Surrogate-model predictions for possibly hypothetical materials (not calculations)

formula, functional, barrier height for holes going from LaCuO2 to CaPtF6 [eV]
CaPtF6(11-20) [R-3] covered by LaCuO2(01-12) [R-3m], ML-r²SCAN+rVV10 with HSE06 band edges, 2.63